Surrogate-model predictions (not first-principles results)

ML-hybrid DFT (HSE06) gives the Ga4Ir3RhO12 (20-21) surface in No. 164 (from the bulk band edges) an ionization potential (IP) of 6.08 eV.

ML-hybrid DFT (HSE06) predicts that the (0001) surface of MgPNS2 in P-3 (from the bulk band edges) has an ionization potential (IP) of 7.35 eV.